According to ML-r2SCAN+rVV10, rhombohedral Al2O3(0001) grown on Ti2AlC(0001) has a shortest distance across of 2.13 Å. At the ML-r2SCAN+rVV10 level, trigonal La2O3(01-11) grown on La2Si2O7(011) shows a shortest distance across of 2.36 Å. According to ML-r2SCAN+rVV10, FeB(110) grown on HgIn(01-12) has a shortest distance across of 2.43 Å. According to ML-r2SCAN+rVV10, Cmcm YGe3(010) on Ia-3 La2O3(110) has a shortest distance across of 2.15 Å. At the ML-r2SCAN+rVV10 level, Mo2GaC(0001) grown on cubic TiSi(100) shows a shortest distance across of 2.48 Å. According to ML-r2SCAN+rVV10, SrO(100) grown on Rb2Te(111), lattice match 2 has a shortest distance across of 2.91 Å. According to ML-r2SCAN+rVV10, CrO2(100) grown on Sr3V2O8(0001) has a shortest distance across of 2.68 Å. At the ML-r2SCAN+rVV10 level, Cu3TaTe4(110) grown on BP(110) shows a shortest distance across of 2.16 Å.